Surrogate-model predictions

- Si2N2O [Cmc21, #36], complex formed by Si-site Mg and N-site Cl (Mg_{Si}–Cl_{N}): ML-HSE06 (remark: shallow levels aren't counted) (0/+) thermodynamic transition level above the valence band edge 1.36 eV
- beta-Ga2O3 [C2/m], Al on Ga's site next to Mn on Ga's site: ML-estimated HSE06 (remark: shallow levels aren't counted) (0/+) thermodynamic transition level above the valence band edge 1.71 eV
- zircon-type HfSiO4, complex formed by interstitial F and Hf-site Mg (F_{i}–Mg_{Hf}): surrogate HSE06 (remark: shallow levels aren't counted) (0/+) thermodynamic transition level above the valence band edge 0.46 eV
- α-quartz SiO2 [P3221, #154], complex formed by interstitial K and Si-site Sb (K_{i}–Sb_{Si}): surrogate HSE06 (remark: shallow levels aren't counted) (0/2+) thermodynamic transition level above the valence band edge 3.42 eV
- zinc-blende GaP [F-43m], Sb on Ga's site next to interstitial Fe: ML-predicted HSE06 (remark: shallow levels aren't counted) (0/2+) thermodynamic transition level above the valence band edge 1.17 eV
- monoclinic HfO2 [P21/c, #14], complex formed by interstitial H and O-site Te (H_{i}–Te_{O}): surrogate HSE06 (remark: shallow levels aren't counted) (3+/5+) thermodynamic transition level above the valence band edge 1.05 eV
- 4H-SiC, complex formed by C-site S and Si-site As (S_{C}–As_{Si}): ML-predicted HSE06 (remark: shallow levels aren't counted) (2+/3+) thermodynamic transition level above the valence band edge 1.29 eV
- BN [F-43m], Cl on N's site next to Ga on B's site: ML-HSE06 (remark: shallow levels aren't counted) (+/2+) thermodynamic transition level above the valence band edge 3.5 eV